Machine-learning estimates, not calculations

{"compound": "Fm-3m Al(100) on Immm LiC(101)", "method": "estimated r²SCAN+rVV10", "remark": "this method failed a lab check: work of separation", "work of separation [J/m²]": 0.4}
{"compound": "Fd-3m LuIr2(111) on Pm-3m ThRh3(111)", "method": "estimated r²SCAN+rVV10", "work of separation [J/m²]": 3.8}
{"compound": "P4/mbm Hf3Ge2(100) on Pbam Y4C5(110)", "method": "estimated r²SCAN+rVV10", "work of separation [J/m²]": 3.3}
{"compound": "Ag2F(10-10) (P-3m1) grown on AlSb(110) (F-43m)", "method": "estimated r²SCAN+rVV10", "remark": "this method failed a lab check: work of separation", "work of separation [J/m²]": 1.3}
{"compound": "La(001) on Ca-ended CaSnO3(010) (orthorhombic perovskite structure)", "method": "estimated r²SCAN+rVV10", "remark": "this method failed a lab check: a work of adhesion's change between two substrates", "work of separation [J/m²]": 1.3}
{"compound": "Pd2B(110) (Pnnm) grown on CoGa(110) (Pm-3m)", "method": "estimated r²SCAN+rVV10", "work of separation [J/m²]": 2.6}
{"compound": "Cmcm HfGe2(021) on P-3m1 Sb2Te(0001)", "method": "estimated r²SCAN+rVV10", "work of separation [J/m²]": 0.7}
{"compound": "Mg2Sn(110) (Fm-3m) grown on AgInS2(110) (I-42d)", "method": "estimated r²SCAN+rVV10", "work of separation [J/m²]": 1}
{"compound": "TiAl3(001) (I4/mmm) grown on NdAlO3(01-12) (R-3c)", "method": "estimated r²SCAN+rVV10", "remark": "this method failed a lab check: work of separation", "work of separation [J/m²]": 1.8}
{"compound": "ScPt3(111) (Pm-3m) grown on CoPt(100) (P4/mmm)", "method": "estimated r²SCAN+rVV10", "work of separation [J/m²]": 3.7}
{"compound": "YGe(010) (Cmcm) grown on Pb2OClF(111) (Cmme)", "method": "estimated r²SCAN+rVV10", "remark": "this method failed a lab check: work of separation", "work of separation [J/m²]": 1.6}
{"compound": "Pd3Te2(021) (Cmcm) grown on Gd3BiO3(20-1) (C2/m)", "method": "estimated r²SCAN+rVV10", "remark": "this method failed a lab check: work of separation", "work of separation [J/m²]": 2.5}
{"compound": "Ba(110)–V-terminated V3Si(001) interface", "method": "estimated r²SCAN+rVV10", "remark": "this method has passed no lab check, and failed one on pairs that react", "work of separation [J/m²]": 1.8}
{"compound": "Pm-3m VRh3(110) on Pbam Ca2SnO4(101)", "method": "estimated r²SCAN+rVV10", "remark": "this method failed a lab check: work of separation", "work of separation [J/m²]": 2.5}
{"compound": "P63/mmc Ti3SiC2(0001) on Pm-3m RuAl(100)", "method": "estimated r²SCAN+rVV10", "work of separation [J/m²]": 7.2}
{"compound": "Cu2CdSiTe4(001) (I-42m) grown on CaBr2(010) (Pnnm)", "method": "estimated r²SCAN+rVV10", "work of separation [J/m²]": 0.3}
{"compound": "Ti5Se4(100) (I4/m) grown on Ni3Ge(110) (Pm-3m)", "method": "estimated r²SCAN+rVV10", "work of separation [J/m²]": 2}
{"compound": "Os(0001) on Zr-ended SrZrO3(010) (orthorhombic perovskite structure)", "method": "estimated r²SCAN+rVV10", "remark": "this method failed a lab check: a work of adhesion's change between two substrates", "work of separation [J/m²]": 1.7}
{"compound": "SrSnO3(010) (Pnma) grown on TaON(100) (P21/c)", "method": "estimated r²SCAN+rVV10", "work of separation [J/m²]": 1.2}
{"compound": "MgSe(100) (Fm-3m) grown on BaZrO3(110) (Pm-3m)", "method": "estimated r²SCAN+rVV10", "work of separation [J/m²]": 0.9}
{"compound": "ScPd3(110) (Pm-3m) grown on Bi2Te3(0001) (R-3m)", "method": "estimated r²SCAN+rVV10", "remark": "this method failed a lab check: work of separation", "work of separation [J/m²]": 1.7}
{"compound": "LuMg(100) (Pm-3m) grown on Ti2O3(0001) (R-3c)", "method": "estimated r²SCAN+rVV10", "work of separation [J/m²]": 2.5}
{"compound": "ScB2(11-20) (P6/mmm) grown on ZnF2(101) (P42/mnm)", "method": "estimated r²SCAN+rVV10", "remark": "this method failed a lab check: work of separation", "work of separation [J/m²]": 2.2}
{"compound": "Mo(110)–Si2N2O(110) interface", "method": "estimated r²SCAN+rVV10", "remark": "this method failed its lab check", "work of separation [J/m²]": 2.5}